Estimates, from a fitted model

For each compound: ML-estimated enthalpy of formation from the elements [eV/atom]; ML-estimated total thermal conductivity [W m⁻¹ K⁻¹]
cerium oxide fluoride is -4.1, 4.3
MgH₁₄WO₁₁ is -1.3, 1.5
orthorhombic Cr₃BS₆ (Pnma, no. 62) is -0.8, 2.4
hexagonal ZnHClO (P6₃mc, no. 186) is -1.4, 2.3
AgSe2 is -0.08, 5.9
HfAl₁.₄₆Zn₁.₅₄ is -0.44, 42
Na₆InAgO₅ is -1.5, 2.2
MnGeCl₄ is -1.2, 1.1
MgBr₂(H₂O)₆ is -1.2, 1.6
NdZn₃ is -0.40, 17
orthorhombic NiH₂OF₂ (Pnma, no. 62) is -1.7, 3.4
K₀.₅ReTl₁.₅Br₆ is -0.8, 0.46
LaPt₁.₁Ge₂.₉ is -0.8, 20
Ba₄Sr₅Pb₃O₁₅ is -2.5, 1.3
Zr₅In₃ is -0.42, 4.3
BiFe is 0.14, 7.4
Co₂GeO₃ is -1.4, 5.4
GdF₂ is -3.8, 3.4
Ag5Re24 is 0.06, 43
MnFe(PrO₃)₂ is -2.9, 2.9
H₄BrNO₄ is -0.30, 1.3
NaTeO₃ is -1.5, 2.0
PdGe4 is -0.17, 20
P4Se7 is -0.15, 2.3
Al3CoF12 is -3.5, 4.6
NdO2 is -3.2, 4.6
SiTeO4 is -2.1, 3.2
NbCo is -0.18, 16
Ba6Mg3AgF19 is -3.9, 1.5
ZnGa₂ is -0.06, 73
cubic Co₄O (Pm3̄m, no. 221) is -0.34, 18
YAl4 (Imma) is -0.37, 27